Machine-learning estimates for possibly hypothetical materials.

| Compound | Symmetry | Case | Theory | Remark | Result |
|---|---|---|---|---|---|
| amorphous germanium-arsenic (22 at.% Ge and 78 at.% As) | - | - | ML-r2SCAN+D3 | a learned potential made the glass | formation energy per atom 0.0 eV atom⁻¹ |
| Ti4Cu4Tl | No. 129 | - | ML-r²SCAN | - | heat of formation -0.1 eV atom⁻¹ |
| Ti7Zn13 | No. 123 | (1 1 5) surface plane | ML-r²SCAN | - | work function 4.3 eV |
| amorphous Si34.6Zr3.8O30.8N30.8 | - | - | ML-r²SCAN | a learned potential made the glass | low-frequency dielectric constant 8 |
| Ba8Fe3CoRu4O24 | No. 2 | - | ML-r2SCAN+U | - | hole effective mass 6 m_0 |
| I41/amd ZrSiO4(110) on Pm-3m SrZrO3(100) | - | - | ML-r2SCAN+rVV10 with HSE06 band edges | - | VBO (ZrSiO4 − SrZrO3) -1.3 eV |
| TiNbB4 | No. 191 | (11-21) surface plane | ML-GGA-PBEsol | - | work function 4.5 eV |
| NbCr2/Si(111) stack | - | - | ML-r²SCAN | - | interface energy per unit area 0.3 J/m² |
| W18ReS35 | No. 156 | rhenium-on-tungsten antisite, under the most favorable growth conditions for the defect | ML-r2SCAN+rVV10 with HSE06 band edges | further charges may be stable | defect formation enthalpy with the Fermi energy at midgap 0.6 eV |
| Ti3Pt5 on ZnTe(001) | - | - | ML-r2SCAN with HSE06 band edges | this method failed a lab check | Schottky barrier height for electrons 1.3 eV |
| V2Ga5/ZnSe(001) stack | - | - | ML-r²SCAN | - | interface energy per unit area 1.0 J/m² |
| Sc2Zn5Ge | No. 65 | - | ML-r²SCAN | - | shear modulus μ 53 GPa |
| Si14H15BrN2O | No. 4 | - | ML-r2SCAN+rVV10 | - | effective mass of electrons 2.2 m_0 |
| Cs3BAsP | Cc | - | ML-r2SCAN+rVV10 | - | effective mass of electrons 0.8 m_0 |
| Th3Bi2Se3 | I4/mmm | (001) surface | ML-r2SCAN+rVV10 | - | surface energy 0.7 J/m² |
| antimony | No. 166 | Ti at infinite dilution | ML-r2SCAN+rVV10 | - | heat of solution with respect to the pure elemental solute 0.7 eV |
| In0.125Ga0.875P0.75Sb0.25/AlAs heterojunction on GaAs(001) | - | - | ML-HSE06 + SOC | this method failed a lab check | CBO (AlAs − In0.125Ga0.875P0.75Sb0.25) -0.2 eV |
| Zr4FeN2 | No. 63 | (1 3 1) surface plane | ML-r²SCAN | - | surface energy 2.0 J/m² |
| CaAcAl3O7 | No. 35 | neutral vacancy on the actinium sublattice, Ac-rich chemical potentials | ML-r²SCAN | - | E_f 14.7 eV |
| In0.375Ga0.625As0.875Sb0.125/Hg0.0625Mg0.9375S0.6875Te0.3125 heterojunction on InP(001) | - | - | ML-HSE06 + SOC | this method failed a lab check | CBO (Hg0.0625Mg0.9375S0.6875Te0.3125 − In0.375Ga0.625As0.875Sb0.125) 0.9 eV |
| amorphous selenium-sulfur (79 at.% Se and 21 at.% S) | - | - | ML-r2SCAN with HSE06's shift | a learned potential made the glass; this method failed a lab check | predicted Tauc gap 1.6 eV |
| Y3ThO | No. 221 | (2 1 1) surface plane | ML-GGA-PBEsol | - | surface energy 1.2 J/m² |
| largely disordered BaTa deposited on amorphous HfSiO4, interfacial oxygen 4.5 nm⁻² | - | - | ML-r²SCAN | a learned potential made the glass; this method failed a lab check | effective work function 3.5 eV |
| SrAgP | No. 194 | - | ML-r2SCAN+rVV10 | - | hole effective mass 0.19 m_0 |
| amorphous Ta/Al-doped SiO2 (11 cation % Ta and 10 cation % Al) | - | - | ML-r²SCAN | a learned potential made the glass | predicted band gap Eg including band-tail states 4.1 eV |
| Pd(111) coating on rock salt-type NaCl(110) | - | - | ML-r2SCAN+rVV10 with HSE06 band edges | - | Schottky barrier height for electrons 3.1 eV |
| K5NbO5 | No. 15 | (0 0 1) surface plane | ML-r²SCAN | - | surface energy 0.4 J/m² |
| In5Rh3S12 | C2 | - | ML-HSE06+D3 | - | predicted bandgap energy 1.8 eV |
| Pd3Cu3In2 | No. 47 | (0 0 1) surface plane | ML-RPBE | - | hydrogen adsorption energy calculated with the RPBE functional -0.1 eV |
| TaIr/CdSe(10-10) stack | - | - | ML-r²SCAN | - | interface energy per unit area 1.1 J/m² |
| Pb(111) coating on orthorhombic perovskite-type SrHfO3(001) | - | - | ML-r2SCAN+rVV10 | this method failed a lab check | work of interfacial separation per unit area 0.6 J/m² |